Machine-learning estimates, not calculations

| formula | functional | remark | work of separation [J/m²] |
|---|---|---|---|
| Fm-3m NaCl(100) on P42/nmc ZrO2(100) | surrogate r²SCAN+rVV10 | - | 0.5 |
| tetragonal MoO₂(100)/ZrSi(111) junction | surrogate r²SCAN+rVV10 | - | 2.14 |
| Fm-3m Ir(100) on Cmcm BaPd(111) | surrogate r²SCAN+rVV10 | - | 2.95 |
| monoclinic Al₂O₃(100)/Li₂PdO₂(001) junction | surrogate r²SCAN+rVV10 | - | 1.11 |
| Pm-3m LaPd3(111) on Fm-3m Rb2PtCl6(100) | surrogate r²SCAN+rVV10 | this method failed a lab check: work of separation | 0.61 |
| P4/mbm Nb3B2(111) on Fm-3m Ir2P(111) | surrogate r²SCAN+rVV10 | - | 4.48 |
| TiO₂(100) [P4₂/mnm]/Xe(100) junction | surrogate r²SCAN+rVV10 | - | 0.15 |
| Y₂C₃(110)/cubic CsPbBr₃(100) junction | surrogate r²SCAN+rVV10 | this method failed a lab check: work of separation | 1.32 |
| Pt₃Si(111̄)/Ru(0001) junction | surrogate r²SCAN+rVV10 | - | 4.45 |
| Pm-3m YAg(100) on Fm-3m Pd(111) | surrogate r²SCAN+rVV10 | - | 4.7 |
| AlInAs₂(112) [zincblende (110)]/ScAlN₂(010) [wurtzite (10-10)] junction | surrogate r²SCAN+rVV10 | - | 1.56 |
| BaMoO₄(101)/Mg₃Sb₂(101̄1) junction | surrogate r²SCAN+rVV10 | - | 0.55 |
| W(110) on CoSi(001) (FeSi structure) | surrogate r²SCAN+rVV10 | this method has passed no lab check, and failed one on pairs that react | 4.79 |
| Imm2 Cu2GeTe3(010) on Im-3m K(110) | surrogate r²SCAN+rVV10 | - | 1.56 |
| AgGaTe₂(110)/RbHoS₂(101̄4) junction | surrogate r²SCAN+rVV10 | - | 0.43 |
| MnPd(110)/V₂O₅(001) junction | surrogate r²SCAN+rVV10 | this method failed a lab check: work of separation | 1.89 |